# Values estimated by a neural network for known or invented materials

YPO4(110) on top of cubic GeTe(110) | ML-r2SCAN+rVV10 with HSE06 band edges | valence offset (film less substrate): -4.61 eV
Y4GeSiC (Cmcm), (130) surface | ML-r²SCAN | work function: 2.92 eV
Ru6Cu6Al3Mg(1 0 1) slab (P4/mmm) | ML-r²SCAN | work function: 4.37 eV
Zn3MgSc (P-6m2) | ML-r²SCAN | plasma frequency: 4.58 eV
monolayer α-In2Se3 (tetrahedral In down) on Fe(110) | ML-r2SCAN+rVV10 with HSE06 band edges (remark: this method failed a lab check) | electron barrier: 0.36 eV
SnAu4Pd (C2/m) | ML-PBEsol with spin–orbit coupling | resistivity at 300 K: 13.0 μΩ cm
InCO3 (Pna2_1) | ML-r2SCAN+U | electron effective mass: 1.93 m_e
Mn8H18O4As4 (C2/c) | ML-r2SCAN+rVV10 | formation energy: -0.46 eV/atom